Estimates for ideal, clean interfaces

ML-estimated r²SCAN+rVV10 gives the tugarinovite-structured MoO₂(−101)/Ga(010) interface (remark: this method has passed no lab check, and failed one on pairs that react) a work of interfacial separation per unit area of 1.23 J m-2.
ML-estimated r²SCAN+rVV10 predicts that Cr(100) covered by Hf₂Ge(211) has an interface separation energy of 2.97 J m-2.
ML-estimated r²SCAN+rVV10 predicts that Th(111) covered by PaAs(100) has an interface separation energy of 2.08 J m-2.
ML-estimated r²SCAN+rVV10 predicts that PbI₂(0001) [4H polytype] covered by Pd₇Se₂(001) (remark: this method failed a lab check: work of separation) has an interface separation energy of 0.47 J m-2.